Note: every value here is a machine-learned estimate of the named method's result; none was calculated or measured. Some random noise has been added.

System: a substitutional C atom placed at the PdH-on-Ge(110) interface (remark: an idealized interface); functional: estimated DFT-r2SCAN; interface segregation energy (referenced to the dopant inside the semiconductor, negative if the best interface site attracts it): -0.8 eV.
In the case of a substitutional Mg atom placed at the SrGe-on-Si(110) interface (remark: an idealized interface), the interface segregation energy (referenced to the dopant inside the semiconductor, negative if the best interface site attracts it) from estimated DFT-r2SCAN is about -2.54 eV.
The estimated DFT-r2SCAN data give the best-site segregation energy (interface minus semiconductor interior) for one H atom in an interstitial position located at the SiGe(001)/Ni₃Ge boundary (remark: an idealized interface) as about -0.98 eV.
In estimated DFT-r2SCAN, the segregation energy (minimum dopant energy over interface sites minus its energy within the semiconductor) associated with one B atom in an interstitial position at the interface of ZrGe on Si(001) (remark: an idealized interface) is -4.8 eV.
For the Fe interstitial placed at the VN-on-Si(001) interface (remark: an idealized interface), we find the estimated DFT-r2SCAN segregation energy (final minus initial energy as the dopant leaves the semiconductor interior for the best interface site) to be about -0.97 eV.
